HfMg2Cu2Te3O12 (space group Ibam) / ML-r2SCAN / average electron effective mass: 4.0 mₑ